Surrogate-model predictions

Crystal; System; Functional; Binding energy (positive if they attract) (between neutral defects) [eV]
2H-WSe2; Ca at a W site next to Nb in place of one W atom; surrogate HSE06; 0.54